Approximate values: calculated results with some random noise added.

Our approximate DFT-HSE06 estimate of the binding energy (positive if they attract) (between neutral defects) for a pair made of a Sb vacancy and substitutional Zn on the Ga site in GaSb (remark: v_Sb can rearrange into a lower defect) is 1.08 eV.
Estimated binding energy (positive if they attract) (between neutral defects) for a pair made of the H interstitial and substitutional O on the N site in GaN (approximate DFT-HSE06): about 2.07 eV.
With exchange and correlation described by approximate DFT-HSE06, the migration barrier (within the (0 0 1) plane) for In diffusing interstitially in rhombohedral YOF (1+ charge state) is 1.94 eV.
The segregation energy (from the interior of GaAs) obtained with approximate DFT-r2SCAN for substitutional S on the As site at the Al0.25Ga0.75As/GaAs(001) interface (2D concentration of 1.56×10¹⁴ atoms per cm²) is -0.2 eV.
[approximate DFT-r2SCAN] The unrelaxed work of separation for a SnTa electrode on ZrO2 (remark: a learned potential made the glass) is about 1.11 J/m².
Within the approximate r2SCAN (VASP, relaxed) approximation, the segregation energy from the bulk for S for Ge in plane 3 (site 5, with 4 Si as neighbours) at a contact of amorphous Ti0.50(Si,Ge)0.50 on Si0.5Ge0.5, wide sample 1 takes the value -1.0 eV.
